1. Fe(110)–LaScO3(100) (orthorhombic perovskite structure) interface: ML-r2SCAN+rVV10 with HSE06 band edges Ec − EF at the interface 1.9 eV
2. Al3Sc(111)–BN(0001) (layered boron nitride structure) interface: ML-r2SCAN+rVV10 with HSE06 band edges Ec − EF at the interface 3.2 eV
3. Y(0001)–MgWO4(010) (wolframite structure) interface: ML-r2SCAN+rVV10 with HSE06 band edges Ec − EF at the interface 0.5 eV
4. Ni(001)–KMgF3(110) (cubic perovskite structure) interface: ML-r2SCAN+rVV10 with HSE06 band edges Ec − EF at the interface 3.4 eV
5. Rh(111)–ScN(001) (rock salt structure) interface: ML-r2SCAN+rVV10 with HSE06 band edges Ec − EF at the interface 0.1 eV
6. TiN(001) on LiYF4(112) (scheelite structure): ML-r2SCAN+rVV10 with HSE06 band edges Ec − EF at the interface 2.7 eV
7. Ni(111)–Ta2O5(110) (B-type pentoxide structure) interface: ML-r2SCAN+rVV10 with HSE06 band edges Ec − EF at the interface 1.9 eV
8. Pd(001)–KCl(110) (rock salt structure) interface: ML-r2SCAN+rVV10 with HSE06 band edges Ec − EF at the interface 2.8 eV
9. Mo(110)–Na2O(110) (antifluorite structure) interface: ML-r2SCAN+rVV10 with HSE06 band edges Ec − EF at the interface 0.1 eV
10. CoAl(110)–Ta2O5(100) (B-type pentoxide structure) interface: ML-r2SCAN+rVV10 with HSE06 band edges Ec − EF at the interface 0.9 eV
11. TiN(001)–Y2SiO5(−111) (X2 oxyorthosilicate structure) interface: ML-r2SCAN+rVV10 with HSE06 band edges Ec − EF at the interface 2.0 eV
12. Sb(0001) on Li3PO4(110) (lithiophosphate structure): ML-r2SCAN+rVV10 with HSE06 band edges Ec − EF at the interface 5.3 eV
13. Os(0001)–LiYF4(112) (scheelite structure) interface: ML-r2SCAN+rVV10 with HSE06 band edges Ec − EF at the interface 4.5 eV
14. RuAl(110)–LaInO3(001) (orthorhombic perovskite structure) interface: ML-r2SCAN+rVV10 with HSE06 band edges Ec − EF at the interface 1.4 eV
15. TiAl(101) on Ga2O3(010) (β-gallia structure): ML-r2SCAN+rVV10 with HSE06 band edges Ec − EF at the interface 0.4 eV
16. Zr(0001)–Y2SiO5(001) (X2 oxyorthosilicate structure) interface: ML-r2SCAN+rVV10 with HSE06 band edges Ec − EF at the interface 2.2 eV